Values estimated by a neural network

Within ML-DFT (r2SCAN), CLa4Sn2 (space group I4/mmm, #139) is found to have an ε_2 at 1.25 eV excluding the intraband (Drude) term of 18.

Within ML-DFT (r2SCAN), MgOs2Rh2 (space group R3m, #160) is found to have an ε_2 at 1.25 eV excluding the intraband (Drude) term of 48.

Within ML-DFT (r2SCAN), AuGaSn (space group P4/nmm, #129) is found to have an ε_2 at 1.25 eV excluding the intraband (Drude) term of 43.

Ga6Mg2Rh2Zn3 (space group Cmcm, #63) was studied in ML-DFT (r2SCAN), where its ε_2 at 1.25 eV excluding the intraband (Drude) term equals 39.

Within ML-DFT (r2SCAN), Sr3In4SnTeAs3 (space group Cmmm) is found to have an ε_2 at 1.25 eV excluding the intraband (Drude) term of 13.

ScZn5 (space group Cmmm, #65) was studied in ML-DFT (r2SCAN), where its ε_2 at 1.25 eV excluding the intraband (Drude) term equals 35.

Within ML-DFT (r2SCAN), AlSrTi (space group P63/mmc, #194) is found to have an ε_2 at 1.25 eV excluding the intraband (Drude) term of 24.

Within ML-DFT (r2SCAN), AgAu4GePd2 (space group P4/mmm, #123) is found to have an ε_2 at 1.25 eV excluding the intraband (Drude) term of 23.

Within ML-r2SCAN+rVV10, SrPtP2 (space group Cmcm) is found to have an ε_2 at 1.25 eV excluding the intraband (Drude) term of 13.

GaSiSr (space group P63/mmc, #194) was studied in ML-DFT (r2SCAN), where its ε_2 at 1.25 eV excluding the intraband (Drude) term equals 8.

Co4FeGa3 (space group Pbcn, #60) was studied in ML-DFT (r2SCAN), where its ε_2 at 1.25 eV excluding the intraband (Drude) term equals 26.

Within ML-DFT (r2SCAN), Cu8Ga3Si9V (space group C2/m, #12) is found to have an ε_2 at 1.25 eV excluding the intraband (Drude) term of 34.

Sr2PdCa3Sn4 (space group P-4m2) was studied in ML-DFT (r2SCAN), where its ε_2 at 1.25 eV excluding the intraband (Drude) term equals 13.

Within ML-DFT (r2SCAN), AuGaSr (space group P-6m2, #187) is found to have an ε_2 at 1.25 eV excluding the intraband (Drude) term of 16.

BeIn4Ir7Zn5 (space group P4/mmm, #123) was studied in ML-DFT (r2SCAN), where its ε_2 at 1.25 eV excluding the intraband (Drude) term equals 22.

Within ML-r2SCAN+rVV10, Y8Ge3Te4O (space group R-3m) is found to have an ε_2 at 1.25 eV excluding the intraband (Drude) term of 6.

Ba21Co5Ga14SiTi28 (space group C2/m, #12) was studied in ML-DFT (r2SCAN), where its ε_2 at 1.25 eV excluding the intraband (Drude) term equals 24.

AgCu4IrLa2 (space group Amm2, #38) was studied in ML-DFT (r2SCAN), where its ε_2 at 1.25 eV excluding the intraband (Drude) term equals 29.

La3ScAu2 (space group Ibam) was studied in ML-DFT (r2SCAN), where its ε_2 at 1.25 eV excluding the intraband (Drude) term equals 29.

SrCa3Rh (space group Pm) was studied in ML-DFT (r2SCAN), where its ε_2 at 1.25 eV excluding the intraband (Drude) term equals 18.

Within ML-r2SCAN+rVV10, Ta2Te3S3 (space group I4/m) is found to have an ε_2 at 1.25 eV excluding the intraband (Drude) term of 10.

Within ML-DFT (r2SCAN), Au6In4RhSc3Si (space group P-62m, #189) is found to have an ε_2 at 1.25 eV excluding the intraband (Drude) term of 32.

Al2MnRu5 (space group I4/mmm, #139) was studied in ML-DFT (r2SCAN), where its ε_2 at 1.25 eV excluding the intraband (Drude) term equals 50.

Within ML-DFT (r2SCAN), Sr2Al4SnPd5Au2 (space group I4mm) is found to have an ε_2 at 1.25 eV excluding the intraband (Drude) term of 25.

Cu5Sn2Y5Zn10 (space group I4mm, #107) was studied in ML-DFT (r2SCAN), where its ε_2 at 1.25 eV excluding the intraband (Drude) term equals 29.

Within ML-DFT (r2SCAN), BaGa2LaZn6 (space group C2, #5) is found to have an ε_2 at 1.25 eV excluding the intraband (Drude) term of 33.

Within ML-DFT (r2SCAN), Ge4La2PPt3 (space group P-4m2, #115) is found to have an ε_2 at 1.25 eV excluding the intraband (Drude) term of 24.

Au5Ga5Sr2 (space group Pmmm, #47) was studied in ML-DFT (r2SCAN), where its ε_2 at 1.25 eV excluding the intraband (Drude) term equals 26.

Within ML-DFT (r2SCAN), Al2GdRh6 (space group Fm-3m, #225) is found to have an ε_2 at 1.25 eV excluding the intraband (Drude) term of 42.

Within ML-DFT (r2SCAN), InLa5Pd2 (space group I4/mcm, #140) is found to have an ε_2 at 1.25 eV excluding the intraband (Drude) term of 34.

Within ML-DFT (r2SCAN), Ba6GaCuNi8Pt8 (space group I4/m) is found to have an ε_2 at 1.25 eV excluding the intraband (Drude) term of 26.

Within ML-DFT (r2SCAN), FeRh36Sn23 (space group R3, #146) is found to have an ε_2 at 1.25 eV excluding the intraband (Drude) term of 34.